compound; symmetry; theory; electrical resistivity at 300 K [μΩ·cm]
HfZr2Ti3Si6; Pma2; ML-r²SCAN; 22.9
CdPt5; P4/mmm; ML-r²SCAN; 13.8
Ag5CaIn; I-4m2; ML-r²SCAN; 11.8
Mg2ScTh; Cmcm; ML-PBEsol+SOC; 77
Ir2Si2Th; I4/mmm; ML-r²SCAN; 22.5
ScCrSi6Os2; I4mm; ML-r²SCAN; 61
CaCu2; P6_3/mmc; ML-r²SCAN; 12.2
CuGe3Si2Tc12; Cm; ML-r²SCAN; 74
CMn2PSc; Cmcm; ML-r²SCAN; 64
Ag2Ca4Ge5Rh4Y8; I4/mmm; ML-GGA-PBEsol; 76
Y3Ir3Zn; Cmcm; ML-r²SCAN; 57
As2Th2Zr; P2_13; ML-r²SCAN; 61
AsIr2O5; Immm; ML-r²SCAN; 24.0
MgS8Tm6; Fm-3m; ML-PBEsol+SOC; 22.3
As4BaCu6; I4/mmm; ML-r²SCAN; 36.5
TiV4W2; P1; ML-PBEsol+SOC; 69